{"formula": "Ca3La6Hf2As3N4", "sg": "P4/mmm", "xc": "ML-r²SCAN+rVV10", "ΔE_f [eV/atom]": -1.3}
{"formula": "AsSc₄Se₂Te", "sg": "P2/m, monoclinic", "xc": "ML-r2SCAN meta-GGA", "ΔE_f [eV/atom]": -1.7}